Compound & Symmetry & Theory & Remark & Result \\
\hline
amorphous Sn73Mg16Zn11 oxide & - & ML-r2SCAN meta-GGA & a learned potential made the glass & static k value 14 \\
Sb (0001)–1L-WSSe (Se side down) interface & - & ML-r²SCAN+rVV10 with HSE06 band edges & this method failed a lab check & electron Schottky barrier 0.8 eV \\
PdIr$_2$Co$_3$ & C2/m & ML-r2SCAN meta-GGA & - & plasma frequency 4.5 eV \\
TaMnPd$_2$ & Fm-3m & ML-r2SCAN meta-GGA & without LO-TO splitting & highest phonon wavenumber at q = 0 (without LO–TO splitting) 208 cm^-1 \\